Estimates for ideal, clean interfaces

surrogate r²SCAN+rVV10 gives Pnma PdGe(111) on Fm-3m NbC(100) an interfacial work of separation of 1.69 J/m^2.

surrogate r²SCAN+rVV10 gives a film of trigonal MgBe2N2(0001) on silica(101) [P41212] an interfacial work of separation of 2.05 J/m^2.

surrogate r²SCAN+rVV10 predicts that yttrium(0001) bonded to dimolybdenum nitride (101) (remark: this method has passed no lab check, and failed one on pairs that react) has an interfacial work of separation of 3.96 J/m^2.

surrogate r²SCAN+rVV10 predicts that a film of trigonal dititanium oxide (0001) on monoclinic Hf2Te(001) has an interfacial work of separation of 2.53 J/m^2.

surrogate r²SCAN+rVV10 predicts that Pm-3m SrMg(100) on Pnma SrCaGe(001) (remark: this method failed a lab check: work of separation) has an interfacial work of separation of 1.06 J/m^2.

surrogate r²SCAN+rVV10 predicts that a film of tetragonal V3B2(100) on palmierite-type barium orthovanadate (01-15) (remark: this method failed a lab check: work of separation) has an interfacial work of separation of 2.16 J/m^2.

surrogate r²SCAN+rVV10 gives a film of δ-Ni2Si(100) on hexagonal BaAg5(10-10) an interfacial work of separation of 2.37 J/m^2.

surrogate r²SCAN+rVV10 predicts that P-6m2 MoP(10-10) on P-3m1 Sb2Te(0001) has an interfacial work of separation of 0.73 J/m^2.

surrogate r²SCAN+rVV10 predicts that a film of orthorhombic palladium monosilicide (011) on tetragonal FeNi(101) has an interfacial work of separation of 3.26 J/m^2.

surrogate r²SCAN+rVV10 gives a film of fcc copper(100) on cubic vanadium dihydride (111) an interfacial work of separation of 2.57 J/m^2.

surrogate r²SCAN+rVV10 predicts that a film of L12 VRh3(100) on cementite-type Cr3C(011) has an interfacial work of separation of 5.37 J/m^2.

surrogate r²SCAN+rVV10 gives a film of orthorhombic iron diselenide (010) on rhombohedral aluminum fluoride (10-14) an interfacial work of separation of 0.78 J/m^2.

surrogate r²SCAN+rVV10 gives a film of C15 HfMo2(111) on hexagonal zinc(0001) an interfacial work of separation of 3.48 J/m^2.

surrogate r²SCAN+rVV10 predicts that a film of rock-salt terbium monotelluride (100) on orthorhombic cobalt monoboride (001) has an interfacial work of separation of 2.01 J/m^2.

surrogate r²SCAN+rVV10 gives a film of monoclinic CuAl(10-1) on tetragonal Ti4O5(100) an interfacial work of separation of 2.06 J/m^2.

surrogate r²SCAN+rVV10 gives a film of rock-salt thorium monophosphide (100) on orthorhombic AuSn4(010) an interfacial work of separation of 1.23 J/m^2.

surrogate r²SCAN+rVV10 predicts that a film of anti-ThCr2Si2-type Gd2BiO2(001) on orthorhombic antimony trisulfide (101) (remark: this method failed a lab check: work of separation) has an interfacial work of separation of 2.27 J/m^2.

surrogate r²SCAN+rVV10 predicts that a film of cubic FeCo(110) on orthorhombic scandium monosilicide (010) has an interfacial work of separation of 2.8 J/m^2.

surrogate r²SCAN+rVV10 gives a film of hexagonal lithium peroxide (11-20) on cubic sodium chloride (110) an interfacial work of separation of 0.96 J/m^2.

surrogate r²SCAN+rVV10 gives a film of fcc palladium(100) on hexagonal gallium(II) sulfide (0001) (remark: this method failed a lab check: work of separation) an interfacial work of separation of 1.17 J/m^2.

surrogate r²SCAN+rVV10 predicts that a film of cubic vanadium nitride (100) on rhombohedral GST124(0001) (remark: this method failed a lab check: work of separation) has an interfacial work of separation of 0.58 J/m^2.

surrogate r²SCAN+rVV10 predicts that a film of rock-salt thorium monophosphide (100) on cubic AuZn(100) has an interfacial work of separation of 1.83 J/m^2.

surrogate r²SCAN+rVV10 predicts that a film of tetragonal Ta2Ni(101) on orthorhombic scandium monosilicide (001) has an interfacial work of separation of 3.58 J/m^2.

surrogate r²SCAN+rVV10 predicts that a film of rock-salt thorium monophosphide (100) on tetragonal Y2BiO2(001) has an interfacial work of separation of 1.45 J/m^2.

surrogate r²SCAN+rVV10 gives a film of cubic TmAu(110) on tetragonal Hf3Si2(100) an interfacial work of separation of 2.82 J/m^2.

surrogate r²SCAN+rVV10 predicts that a film of orthorhombic SRO(010) on orthorhombic Cs2Se3(010) (remark: this method failed a lab check: work of separation) has an interfacial work of separation of 1.03 J/m^2.

surrogate r²SCAN+rVV10 gives a film of hexagonal Nb3S4(10-10) on tetragonal hafnium dihydride (112) an interfacial work of separation of 2.54 J/m^2.

surrogate r²SCAN+rVV10 gives a film of hexagonal Ru2B3(10-12) on orthorhombic palladium monosilicide (011) an interfacial work of separation of 3.23 J/m^2.

surrogate r²SCAN+rVV10 predicts that a film of cubic HfRu(110) on B2 ErMg(110) has an interfacial work of separation of 3.2 J/m^2.

surrogate r²SCAN+rVV10 gives a film of tetragonal K2MgH4(001) on stannite Cu2CdSnTe4(001) an interfacial work of separation of 0.5 J/m^2.

surrogate r²SCAN+rVV10 gives a film of orthorhombic potassium peroxide (110) on cubic calcium oxide (100) an interfacial work of separation of 0.4 J/m^2.

surrogate r²SCAN+rVV10 gives a film of orthorhombic SrSn(001) on hexagonal potassium arsenide (0001) (remark: this method failed a lab check: work of separation) an interfacial work of separation of 0.41 J/m^2.